# Learned estimates of DFT results for real and hypothetical materials

| Compound | Space group | Method | High-frequency relative permittivity |
|---|---|---|---|
| LaSc3(AlO3)4 | C2/c | ML-HSE06 | 3.59 |
| FeCoMn2O6 | #1 | ML-r²SCAN+U and HSE06 | 6.77 |